{"compound": "MgZn2-type TmRe2", "method": "ML-r2SCAN meta-GGA", "bulk elastic modulus [GPa]": 227}